Estimates, from a fitted model

compound | ML-estimated photoelectric threshold [eV]
Ba4TiN4, 2.20
Ti₂N₂Se, 6.11
Sn₂H₈SeS₂Br₂N₄, 6.51
Ge₂SeO, 5.49
CsNa₂P, 1.98
KCdAu₂.₇Ga₀.₃C₆N₆, 7.35
ordered AlSb₀.₅P₀.₅, 5.75
CaAgSeF, 5.52
MnTeH10C3O2, 5.86
ErTl₂Cl₅, 7.14
Ba₀.₉₈La₀.₀₂SnO₃, 6.64
Ag6Bi2P2S11, 5.89